Within ML-r2SCAN+rVV10, single-layer ZrNCl on a HfSiS electrode is found to have a rigid work of separation of 0.2 J/m^2.